A fitted model's guesses for possibly hypothetical materials:

| Formula | Space group | Method | Total density of states (TDOS) at E_F [per eV per atom] |
|---|---|---|---|
| Sr6La2YIr2Pt4 | R-3m | ML-r2SCAN | 0.460 |